Surrogate-model predictions for known or invented materials.

compound	symmetry	system	theory	remark	result
silicon diarsenide (SiAs2)	Pbam	neutral arsenic vacancy (V_As), arsenic chemical potential at its upper limit	ML-r2SCAN+rVV10	-	defect formation energy 2.37 eV
a-Sn19.9In5.6Zr5.6Ga3.8O65.1	-	-	ML-r2SCAN+rVV10	a learned potential made the glass	density (d) 6.33 g/cm^3
TbScGe2	Pmc2_1	-	ML-r²SCAN	-	E_form -0.92 eV per atom
ZrGe2O6	C2/c	-	ML-r²SCAN	-	total (electronic + ionic) dielectric constant 9.5
GeP	C2/m	interstitial Mg	an ML model of the study of a defect (r2SCAN+rVV10, against HSE06's band edges)	further charges may be stable	defect formation energy at mid-gap under the most favorable growth conditions 2.12 eV
Pnma LaScO3(100) on P4/mmm MnPt(110), fit 3	-	-	ML-r2SCAN+rVV10	this method failed a lab check	interface separation energy 1.87 J/m2
Sr3LuGaGeSe7	Cmc2_1	-	ML-r2SCAN+rVV10	-	compression modulus 44.8 GPa
ScRhAl	P-62m	-	ML-r²SCAN	-	compression modulus 132 GPa
film of rhombohedral MgAl2Se4(0001) on hexagonal MnTe(0001)	-	-	ML-r2SCAN+rVV10 with HSE06 band edges	-	valence band offset of MgAl2Se4 with respect to MnTe 0.15 eV
a-Fe30Ga27Te27Se16 (at.%)	-	-	ML-r2SCAN+rVV10	a learned potential made the glass	density (d) 5.71 g/cm^3
InRhO3	R3c	(11-20)-oriented surface	ML-r2SCAN+rVV10	-	ionization energy 5.58 eV
Mg11Zn4TaS16	Cm	-	ML-HSE	-	estimated VBM–CBM gap 1.31 eV
LiTiCoSi	F-43m	-	ML-r2SCAN+rVV10	-	effective mass of electrons 2.41 m₀
CaBi2O4	R-3m	-	ML-r2SCAN+rVV10	without LO-TO splitting	highest phonon wavenumber at q = 0 (without LO–TO splitting) 654 cm⁻¹
K2NaAlAs2	Cmc2_1	(010)-oriented surface	ML-r2SCAN+rVV10	-	surface energy σ 0.28 J/m2
Sr2Ag4InZn3	P-4m2	-	ML-r²SCAN	-	plasma energy 5.18 eV
FeGaAl2O6	R3	(11-23)-oriented surface, from the bulk band edges	ML-r2SCAN+U	-	ionization energy 7.53 eV
a-Zr23.2Ge6.5B4.4O65.9	-	-	ML-r²SCAN	a learned potential made the glass	static relative permittivity 17.4
NiCr2Te4	C2/m	neutral nickel vacancy (V_Ni), nickel chemical potential at its upper limit	ML-r²SCAN	-	defect formation energy 0.27 eV
arsenic(III) sulfide (As2S3)	P2_1/c	hydrogen interstitial defect (H_i), at the allowed chemical potentials that minimize its formation energy	ML-r2SCAN+rVV10 with HSE06 band edges	further charges may be stable	formation energy with the Fermi level at midgap 1.37 eV
Y2Pt2GeSi	P4mm	-	ML-HSE	-	estimated VBM–CBM gap 0.00 eV
LiCa4Hg3O8	Pnma	-	ML-HSE	-	clamped-ion dielectric permittivity ε(∞) 4.26
Y5Pd2O12	C2/m	-	ML-r²SCAN	-	plasma energy 0.78 eV
Tl3BSe3	P21/m	Be on B's site	ML-r2SCAN+rVV10 with HSE06 band edges	further charges may be stable	charge-state transition level (0/-) referenced to the VBM 0.00 eV